* tetragonal InGaAs2(100) [zincblende (110)]/tetragonal MgF2(100) interface: ML-r²SCAN+rVV10 (remark: this method failed a lab check) work of separation W_sep 0.39 J/m2
* amorphous Te40As8Ge7Se45: ML-r²SCAN+rVV10 (remark: a learned potential made the glass) modulus of elasticity 16.3 GPa
* WCuO4 in P2_1/m: ML-r²SCAN+U predicted VBM–CBM gap 1.99 eV
* Zn0.875Hg0.125Se/AlP heterojunction, (001) orientation, at the in-plane lattice constant of GaAs: ML-HSE06 + SOC (remark: this method failed a lab check) valence-band edge of Hg0.125Zn0.875Se above that of AlP 0.11 eV
* C2/m Ga2O3(100) on Pm-3m ScPt3(111): ML-r²SCAN+rVV10 (remark: this method failed a lab check) work of separation W_sep 1.58 J/m2
* VSb2Mo3W6 in Immm: ML-DFT-r2SCAN plasma frequency 4.14 eV
* YInO3/KNbO3 heterojunction, (001) orientation, at the in-plane lattice constant of BiInO3: an ML model of a dielectric-dependent hybrid + SOC (remark: this method failed a lab check) valence-band edge of YInO3 above that of KNbO3 -0.22 eV
* La2Co3AuB4 in C222: ML-DFT-r2SCAN bulk modulus 141 GPa
* LuInO3 in Ibca: ML-DFT-HSE06 predicted VBM–CBM gap 3.60 eV
* La3Y2Pb3 in P6_3/mcm: ML-DFT-r2SCAN bulk modulus 51.1 GPa
* ZnTeO4 in C2/c: ML-r²SCAN+rVV10 shear elastic modulus 34.7 GPa
* GdAuC2 in Amm2, neutral C vacancy, C-rich: ML-DFT-r2SCAN energy of formation 1.17 eV
* C10H12ClN3O in P-1: ML-r²SCAN+rVV10 hole effective mass mp* 8.4 m0
* tetragonal TiAl3(101)/cubic BaNbO3(110), coincidence cell 3: ML-r²SCAN+rVV10 with HSE06 band edges (remark: this method failed a lab check) Schottky barrier height for electrons 0.42 eV
* La4TlON4 in I4/m: ML-r²SCAN+rVV10 shear elastic modulus 56 GPa
* a-Ga4Ge14As45Te4S33: ML-r²SCAN+D3 (remark: a learned potential made the glass) formation energy -0.08 eV/atom